Properties predicted by machine learning for real and hypothetical materials (not calculations).

triclinic Sr3Hf2NbO9 (P-1) | ML-r²SCAN+U | bulk modulus 168 GPa